Rough figures, taken from calculations and perturbed at random

Calculations on a nearest-neighbor pair of an O vacancy and a vacancy on the O site in polar orthorhombic HfO2 with approximate HSE06 yield a ε(-2/-4) − E_V of 5.78 eV. With approximate HSE06, we obtain for calcium substituting for gallium paired with a nitrogen atom occupying an oxygen site in β-Ga2O3 (remark: Ca_Ga–N_O(+1) has rearranged away from the named sites; the host may rearrange around Ca_Ga–N_O(+1)) a ε(+3/+1) referenced to the valence band edge of 1.52 eV. Calculations on Zr occupying one Si site as a nearest neighbour of an interstitial O atom in alpha-quartz SiO2 [P3221] with approximate HSE06 yield a thermodynamic -1/-2 level above the valence band of 4.19 eV.